Task: estimate the ML model of a dielectric-dependent hybrid+SOC result for KTaO3/SrZrO3 on NaTaO3(001) (remark: this method failed a lab check).
Answer: valence band discontinuity ΔEv (positive if higher in KTaO3) 0.07 eV

Q: What does an ML model of a learned potential give for (La2O3)0.532(SiO2)0.413(Ta2O5)0.056 glass?
A: The mass per unit volume is 5.59 g/cm3.

Q: What does ML-r2SCAN with hybrid band edges give for the amorphous Tb0.8Nb0.2O1.7/ML WS2 heterojunction (remark: a learned potential made the glass; this method failed a lab check; 4f levels left out)?
A: The conduction band discontinuity ΔEc (positive if higher in Tb0.8Nb0.2O1.7) is 2.52 eV.

Q: What does ML-r2SCAN with HSE06 band edges give for V3B2 on top of AlP (001) (remark: this method failed a lab check)?
A: The barrier height ΦBn is 0.64 eV.

Q: What does ML-DFT-r2SCAN give for monoclinic Pt4Ag2Sr3 (No. 12)?
A: The modulus of elasticity in shear is 28.9 GPa.

Task: estimate the ML-r2SCAN with hybrid band edges result for amorphous Si0.7Hf0.3O1.71N0.19 on InSb (remark: a learned potential made the glass; this method failed a lab check).
Answer: conduction band discontinuity ΔEc (positive if higher in Si0.7Hf0.3O1.71N0.19) 4.20 eV

Q: What does ML-DFT-r2SCAN give for SiO2/HfO2 (amorphous, oxide dipole layer with Gd/Zr = 75/25) (remark: a learned potential made the glass; this method failed a lab check; the HfO2 is largely crystalline)?
A: The threshold voltage shift ΔVth is -0.352 V.

Task: estimate the ML-DFT-r2SCAN result for Si60Zr40 glass (ρ = 2.188 g/cm³) (remark: a learned potential made the glass).
Answer: static dielectric constant 17.9

Q: What does ML-r2SCAN+U give for trigonal UCsKBr6 (No. 163)?
A: The hole effective mass mh* is 27.8 m_e.

Q: What does ML-DFT-HSE06 give for a (120) slab of orthorhombic Dy2SiO4Se (No. 57) (from the bulk band edges) (remark: 4f levels left out)?
A: The ionization energy is 5.86 eV.

Task: estimate the ML-r2SCAN with hybrid band edges result for amorphous Tm0.5Ti0.5O1.07N0.46 on GaN (remark: a learned potential made the glass; this method failed a lab check; 4f levels left out).
Answer: conduction band discontinuity ΔEc (positive if higher in Tm0.5Ti0.5O1.07N0.46) 0.55 eV

Task: estimate the ML-DFT-r2SCAN result for Lu3Si5 on diamond(001).
Answer: interfacial energy γ 3.57 J/m^2